The (101) face of Ga2 In1 Li1 S4 [#121] (from the bulk band edges) was studied in ML-HSE, where its IP equals 5.70 eV.

Within ML-HSE, the (010) face of Mg2 O4 Si1 [#14] (from the bulk band edges) is found to have an IP of 7.68 eV.

The (100) face of Ba1 O5 Ru1 Zr1 [#15] (from the bulk band edges) was studied in ML-r²SCAN, where its IP equals 4.10 eV.

The (001) surface of TiSiO4 [I41/a] (from the bulk band edges) was studied in ML-HSE, where its IP equals 8.73 eV.

Within ML-HSE, the (2-10) face of Ce3 O38 Sr2 V12 [#2] (from the bulk band edges) is found to have an IP of 8.87 eV.

Within ML-HSE, the (001) face of Br2 Cs1 Nd1 O3 Te3 [#3] (from the bulk band edges) (remark: 4f levels left out) is found to have an IP of 5.02 eV.

The (010) surface of Ba3SbP [Pnma] (from the bulk band edges) was studied in ML-HSE, where its IP equals 3.09 eV.

Within ML-r2SCAN+rVV10, the (210) face of Ag3 Bi1 Se3 [#198] (from the bulk band edges) is found to have an IP of 5.36 eV.

Within ML-HSE, the (101) surface of Cd2TeSe4 [P21/m] (from the bulk band edges) is found to have an IP of 5.60 eV.

Within ML-r²SCAN, the (100) face of Be2 Ge7 Li16 O38 Ti7 [#129] (from the bulk band edges) is found to have an IP of 6.72 eV.

The (001) face of F8 Pd1 Zn2 [#12] (from the bulk band edges) was studied in ML-r²SCAN, where its IP equals 9.54 eV.

Within ML-HSE, the (100) face of Ca1 O14 P4 Sn3 [#14] (from the bulk band edges) is found to have an IP of 6.24 eV.

The (111) surface of Cs2SO4 [Fddd] (from the bulk band edges) was studied in ML-HSE, where its IP equals 5.75 eV.

Within ML-r2SCAN+U, the (010) face of Tutton salt Rb2Ni(SeO4)2·6H2O (from the bulk band edges) is found to have an IP of 6.88 eV.

Within ML-HSE, the (212) face of Cl2 O2 Tm1 Y1 [#114] (from the bulk band edges) (remark: 4f levels left out) is found to have an IP of 7.95 eV.

Within ML-HSE, the (100) face of Ca1 Cr1 F4 [#140] (from the bulk band edges) is found to have an IP of 6.46 eV.

Within ML-HSE, the (001) face of O4 Sc2 [#12] (from the bulk band edges) is found to have an IP of 7.02 eV.

Within ML-r2SCAN+rVV10, the (001) face of Li1 Na1 Te5 [#4] (from the bulk band edges) is found to have an IP of 4.68 eV.

Within ML-HSE, the (100) face of Be2 Cd2 Mg1 S5 [#119] (from the bulk band edges) is found to have an IP of 6.62 eV.

Within ML-r2SCAN+rVV10, the (40-1) face of As1 Cu1 Ga2 Te2 [#8] (from the bulk band edges) is found to have an IP of 4.65 eV.

Within ML-r2SCAN+U, the (10-14) face of F2 Ga1 O4 W2 [#148] (from the bulk band edges) is found to have an IP of 6.03 eV.

Within ML-r2SCAN+U, the (001) face of B2 Br1 Ce1 O4 [#2] (from the bulk band edges) is found to have an IP of 6.39 eV.

Within ML-HSE, the (100) face of Be2 Mg1 Se6 Sr4 [#217] (from the bulk band edges) is found to have an IP of 3.77 eV.

Within ML-HSE, the (100) face of Cl9 In5 Se7 Tl12 [#128] (from the bulk band edges) is found to have an IP of 5.17 eV.